{"compound": "ZnBeSe₂", "space_group": "#122", "system": "selenium-site bromine (Br_Se), defect formation energy minimized over growth conditions", "method": "ML-r2SCAN with HSE06 band edges", "remark": "further charges may be stable", "defect formation energy E^f for a mid-gap Fermi level [eV]": 0.84}
{"compound": "a-Se₀.₇₄Sb₀.₁₅As₀.₁₁", "method": "ML-r2SCAN+rVV10", "remark": "a learned potential made the glass", "ΔEf [eV per atom]": -0.03}
{"compound": "FrCrV₂O₇", "space_group": "#13", "method": "ML-HSE06", "optical dielectric constant": 4.20}
{"compound": "PtCaZn₃Al₄", "space_group": "#123", "system": "(113)-oriented surface", "method": "ML-PBEsol", "workfunction [eV]": 4.01}
{"compound": "Be₂GaPN₄", "space_group": "#121", "method": "ML-HSE06 with spin-orbit coupling where it matters, over all directions", "me* [m_0]": 0.43}
{"compound": "Y₂Cu₂O₅", "space_group": "#62", "method": "ML-r²SCAN", "formation energy per atom [eV per atom]": -2.45}
{"compound": "C₁₈H₁₈O₂S₂", "space_group": "#14", "method": "ML-r2SCAN+rVV10", "predicted energy band gap [eV]": 2.84}
{"compound": "ordered Ba₀.₅Ca₁.₅Au", "space_group": "#12", "method": "ML-r²SCAN", "predicted energy band gap [eV]": 0.00}
{"compound": "orthorhombic GdGaO₃(100) covered by hexagonal NbN(10-10)", "method": "ML-r2SCAN+rVV10 with HSE06 band edges", "remark": "this method failed a lab check; 4f levels left out", "ΦBn [eV]": 2.42}
{"compound": "monoclinic ZrO₂(11-1)/orthorhombic TaB(111), fit 3", "method": "ML-r2SCAN+rVV10", "remark": "this method failed a lab check", "interfacial work of separation [J/m^2]": 2.27}
{"compound": "hexagonal CdSe(11-20) covered by tetragonal YSi₂(001)", "method": "ML-r2SCAN+rVV10 with HSE06 band edges", "remark": "this method failed a lab check", "ΦBn [eV]": 0.02}
{"compound": "Mn₂Ti₃Ta₂O₁₃", "space_group": "#2", "system": "(20-1)-oriented surface", "method": "ML-r²SCAN", "surface energy [J/m^2]": 0.95}